Estimated by a model fitted to DFT

Mg<sub>2</sub>Sn(110)/AgTcO<sub>4</sub>(112) stack by ML-estimated r²SCAN+rVV10 -> separation work 1.72 J/m^2
TiO(20-1)/ZrIr<sub>3</sub>(100) stack by ML-estimated r²SCAN+rVV10 -> separation work 4.21 J/m^2
AlN(0001)A/SrMnO<sub>3</sub>(110) stack by ML-estimated r²SCAN+rVV10 -> separation work 3.27 J/m^2
Ru(10-11)/ZrRh<sub>3</sub>(100) stack by ML-estimated r²SCAN+rVV10 -> separation work 5.11 J/m^2
P63/mmc Zr(10-11) on P63/mmc Re(10-11) by ML-estimated r²SCAN+rVV10 -> separation work 5.09 J/m^2
P6322 Ni3N(0001) on P-3m1 PtTe2(0001) by ML-estimated r²SCAN+rVV10 -> separation work 2.06 J/m^2
MgPd(110)/LuRh<sub>2</sub>(100) stack by ML-estimated r²SCAN+rVV10 -> separation work 2.94 J/m^2
MoSi<sub>2</sub>(001)/Zr<sub>2</sub>Ni(101) stack by ML-estimated r²SCAN+rVV10 -> separation work 4.23 J/m^2
Pmmn Cu3Ge(001) on P4/mmm MnPt(110) by ML-estimated r²SCAN+rVV10 -> separation work 2.92 J/m^2
Rh(001) on TiAl-ended Ti3AlN(111) (antiperovskite structure) by ML-estimated r²SCAN+rVV10 (remark: this method has passed no lab check, and failed one on pairs that react) -> ideal work of separation (W<sub>sep</sub>) 6.14 J/m^2
Ba<sub>2</sub>PdF<sub>6</sub>(100)/cubic PbTiO<sub>3</sub>(100) stack by ML-estimated r²SCAN+rVV10 -> separation work 1.46 J/m^2
body-centered cubic W(111)/NiB(110) stack by ML-estimated r²SCAN+rVV10 -> separation work 5.05 J/m^2